* Nb2O7Si [F222]: ML-r2SCAN+rVV10 m*_DOS (electrons) 1.7 m_e
* C28H24SrN18 [P-1]: ML-r2SCAN+rVV10 m*_DOS (electrons) 8 m_e
* Be4MgO5 [I4/mmm]: ML-r2SCAN m*_DOS (electrons) 0.5 m_e
* Cs3GeTe3 [P42/nbc]: ML-r2SCAN+rVV10 m*_DOS (electrons) 1.3 m_e
* Ra3Er2O5Cl2 [I4/mmm]: ML-r2SCAN m*_DOS (electrons) 0.4 m_e
* BrCl6TcTl [P-1]: ML-r2SCAN+rVV10 m*_DOS (electrons) 6 m_e
* Ca2Cu2F5N [P4/mbm]: ML-r2SCAN m*_DOS (electrons) 4 m_e
* LuRbS2 [R-3m]: ML-r2SCAN+rVV10 m*_DOS (electrons) 1.2 m_e
* B3Ca3NO10 [Pnma]: ML-r2SCAN m*_DOS (electrons) 14 m_e
* H3MnNaO6Zn3 [P213]: ML-r2SCAN+U+rVV10 m*_DOS (electrons) 0.4 m_e
* InIrH2Cl8 [C2/m]: ML-r2SCAN+rVV10 m*_DOS (electrons) 6 m_e
* Pb2Te3Tl2 [C2/c]: ML-r2SCAN+rVV10 m*_DOS (electrons) 0.5 m_e